Approximate values: calculated results with some random noise added.

Approximate HSE06 | interstitial K diffusion in hexagonal La2O3 (P-3m1, charge state +1) | migration barrier (within the (0 0 1) plane) | 1.03 eV
Note that the approximate HSE06 segregation energy (from the interior of Si0.75Ge0.25) for Pb replacing Ge or Si at the interface between Si0.75Ge0.25 and the Si(110) substrate (1.19 × 10¹⁴ atoms per square centimeter) (remark: the alloy is an ordered stand-in) is 0.02 eV.
Our approximate r2SCAN estimate of the energy relative to the main interface site (in place of Ge, in the second atomic layer of Ge) for antimony occupying the germanium site at the interface of GaAs grown on (001)-oriented germanium (1.55 × 10¹⁴ atoms per square centimeter) is 0.00 eV.
When the 2D heterostructure MgAl2Se4/GaS is treated with approximate r2SCAN+rVV10 with HSE06 band edges, the electron barrier from the lower sheet into the upper is about 1.26 eV.
What does approximate r2SCAN+rVV10 with HSE06 band edges give for the conduction offset (film less substrate) of a ZnGa2Se4 (001)/YN (100) junction? about 0.8 eV.
For the Li-N pair (Li_Zn–N_O) in indium gallium zinc oxide (InGaZnO4) (P2/m, ordered alloy), the metastable transition level above valence band (+1/0) at the approximate r2SCAN level of theory is about 0.2 eV.
Property: binding energy (positive if they attract) (between neutral defects); system: the Zn-Zr pair (Zn_Al–Zr_Al) in wurtzite AlN (P63mc); approximate HSE06 value: 4.79 eV.
We report the approximate HSE06 transition level above valence band (+2/0) for the As-N pair (As_Si–N_i) in Si-I as 0.09 eV.
For the vacancy-O pair (V_Ge–O_i) in alpha-Ge, the transition level above valence band (0/-1) at the approximate r2SCAN level of theory is about -0.35 eV.
Question: For SrS (100) grown on PdS2 (001), what is the work of separation in approximate r2SCAN+rVV10? Answer: about 0.24 J/m².
